Estimated by a model fitted to DFT

With ML-predicted r²SCAN+rVV10, we obtain for P-3m1 platinum disulfide (0001) with a Pnma strontium metavanadate (100) overlayer an ideal work of separation (W_sep) of 0.19 J/m^2.
Calculations on Pmn2₁ copper zinc silicon sulfide (010) with a P6₃/mmc strontium(0001) overlayer with ML-predicted r²SCAN+rVV10 (remark: this method failed a lab check: work of separation) yield an ideal work of separation (W_sep) of 0.95 J/m^2.
With ML-predicted r²SCAN+rVV10, we obtain for P6₃/mmc Ti₂GaC(0001) with a Fm-3m lanthanum dihydride (111) overlayer an ideal work of separation (W_sep) of 2.2 J/m^2.
With ML-predicted r²SCAN+rVV10, we obtain for P4/mbm Ta3B2(100) on R-3m CuInO2(01-12) (remark: this method failed a lab check: work of separation) an ideal work of separation (W_sep) of 3.19 J/m^2.